Estimates, from a fitted model

# ML-estimated highest Γ-point phonon frequency [cm⁻¹]
NbBi0.99Sb0.01O4: 890
Cs2LiMn0.8Sr0.2C6N6: 2100
Re3Te4Br: 260
C5Ce4: 930
RhGa2: 260
Rb2KMnC6P6: 1700
As1.69FeSe0.31: 350
V4SiSe8: 470